Machine-learning estimates for materials that may not exist (not calculations)

We ran ML-PBEsol on tetragonal Ba9NaS15I6N3O2 (P4mm, no. 99) and found that its ρ_calc is 4.17 g cm⁻³. We ran ML-r2SCAN on monoclinic Ga2Fe4Si3Pt6 (C2/m, no. 12) and found that its mean sound velocity vm is 2.32 km/s.